Estimates, from a fitted model

compound | ML-estimated polycrystalline bulk modulus [GPa]
Cl₀.₉₂Br₀.₀₈ 6.9
BaCu₂ 36.9
FeClO₂ 43.3
Ta₀.₉W₀.₁B 312
Mg₃Sb₁.₄₉₂₅Bi₀.₄₇₂₆In₀.₀₂₄₉Te₀.₀₁ (P-3m1) 41.5
K2Se2 (P-62m) 18.9
Ba₂W₀.₁₇Mo₀.₈₃O₅ 68
Mn0.95Ni0.05Te 38.5